* amorphous Sn63Te20S17: ML-r²SCAN+rVV10 (remark: a learned potential made the glass) E-modulus 32.4 GPa
* amorphous Ca51La49: ML-r²SCAN (remark: a learned potential made the glass; the modulus is about 15% above a fully relaxed glass's) E-modulus 21.4 GPa
* amorphous As46In14Se40: ML-r²SCAN+rVV10 (remark: a learned potential made the glass) E-modulus 24.7 GPa
* amorphous Sb17Ge5Se78: ML-r²SCAN+rVV10 (remark: a learned potential made the glass) E-modulus 15.6 GPa
* amorphous aluminum lanthanum titanium oxide (La/(Al+La+Ti) = 0.05, Ti/(Al+La+Ti) = 0.04): ML-r²SCAN+rVV10 (remark: a learned potential made the glass) E-modulus 151 GPa
* a-Ge–As–P–Te (59 at.% Ge, 14 at.% As, 7 at.% P and 20 at.% Te): ML-r²SCAN+rVV10 (remark: a learned potential made the glass) E-modulus 47.8 GPa
* a-Bi–Ge–Se (26 at.% Bi, 58 at.% Ge and 16 at.% Se): ML-r²SCAN+rVV10 (remark: a learned potential made the glass) E-modulus 46.3 GPa
* a-TiAlGePOx (Ti:Al:Ge:P = 73:14:9:4): ML-r²SCAN+rVV10 (remark: a learned potential made the glass) E-modulus 115 GPa
* a-Sn-Mg-O-N (cation ratio Sn:Mg = 75:25, N/(N+O) = 0.12): ML-r²SCAN+rVV10 (remark: a learned potential made the glass) E-modulus 127 GPa
* amorphous Zr78Th14Si8 oxide: ML-r²SCAN+rVV10 (remark: a learned potential made the glass) E-modulus 133 GPa
* a-Ge–P–Se (17 at.% Ge, 5 at.% P and 78 at.% Se): ML-r²SCAN+rVV10 (remark: a learned potential made the glass) E-modulus 13.0 GPa
* amorphous Hf90Si6Te4 oxide: ML-r²SCAN+rVV10 (remark: a learned potential made the glass) E-modulus 140 GPa
* a-WInAlOx (W:In:Al = 44:31:25): ML-r²SCAN+rVV10 (remark: a learned potential made the glass) E-modulus 63 GPa
* amorphous Si65H35 at 2.156 g/cm³: ML-r²SCAN+rVV10 (remark: a learned potential made the glass) E-modulus 84 GPa
* a-PbLaBaOx (Pb:La:Ba = 69:22:9): ML-r²SCAN+rVV10 (remark: a learned potential made the glass) E-modulus 35.5 GPa
* amorphous hafnium bismuth silicon oxide (Bi/(Hf+Bi+Si) = 0.14, Si/(Hf+Bi+Si) = 0.1): ML-r²SCAN+rVV10 (remark: a learned potential made the glass) E-modulus 121 GPa
* amorphous B60Al28Y12 oxynitride with 43% N: ML-r²SCAN+rVV10 (remark: a learned potential made the glass) E-modulus 107 GPa
* a-P-O-N (N/(N+O) = 0.6): ML-r²SCAN+rVV10 (remark: a learned potential made the glass) E-modulus 133 GPa
* a-TaSiTiZrOx (Ta:Si:Ti:Zr = 28:27:24:21): ML-r²SCAN+rVV10 (remark: a learned potential made the glass) E-modulus 92 GPa
* amorphous zirconium phosphorus aluminum oxide (P/(Zr+P+Al) = 0.09, Al/(Zr+P+Al) = 0.06): ML-r²SCAN+rVV10 (remark: a learned potential made the glass) E-modulus 128 GPa
* a-Co–B–P–Se (22 at.% Co, 16 at.% B, 16 at.% P and 46 at.% Se): ML-r²SCAN (remark: a learned potential made the glass; the modulus is about 15% above a fully relaxed glass's) E-modulus 41.9 GPa
* Fe–La–B metallic glass (81 at.% Fe, 3 at.% La and 16 at.% B): ML-r²SCAN (remark: a learned potential made the glass; the modulus is about 15% above a fully relaxed glass's) E-modulus 145 GPa
* amorphous Fe37B22Co41: ML-r²SCAN (remark: a learned potential made the glass; the modulus is about 15% above a fully relaxed glass's) E-modulus 185 GPa
* a-GaInGeOx (Ga:In:Ge = 60:33:7): ML-r²SCAN+rVV10 (remark: a learned potential made the glass) E-modulus 111 GPa